monoclinic Rb5Mn2O8(O2)2 [P2_1/m] by ML-DFT-HSE06 => estimated band gap 1.5 eV
Rh(001) on Sr-ended SrHfO3(010) (orthorhombic perovskite structure) by ML-r2SCAN+rVV10 with HSE06 band edges => electron barrier 2.7 eV